These calculated values have been blurred a little, so none is exact.

The approximate r2SCAN data give the energy of the lowest-lying structure found with net charge -4 and pair distance 4.37 Å, referenced to the closest pair for the Be–vacancy complex (Be_{Al}–Vac_{Al}) in 2H-aluminium nitride (remark: Be_Al–v_Al(-4) may not be converged; Be_Al–v_Al can rearrange into a lower defect) as about -0.49 eV.
For Sb_Ge or Sb_Si at the Si0.75Ge0.25/Si(001) interface (2D concentration of 1.69×10¹⁴ atoms per cm²) (remark: the alloy is an ordered stand-in), the ΔE (substituting for Ge in Si0.75Ge0.25 atomic layer 2, relative to the main interface site) expected from approximate HSE06 is about -0.01 eV.
Applied to the As–Sb complex (As_{Ge}–Sb_{Ge}) in rutile germanium(IV) oxide, approximate PBE0 gives the pairing energy for (As_{Ge}-Sb_{Ge})^{2+} formed from As_{Ge}^{1+} + Sb_{Ge}^{1+} (> 0 is attractive) as about 0.08 eV.
As for As for Si in plane 3 (site 1, with 4 Si as neighbours) at a contact of amorphous Ti0.33Si0.67 on Si, sample 1, the electron barrier height shift with approximate HSE06 with spin–orbit coupling comes out at -0.55 eV.
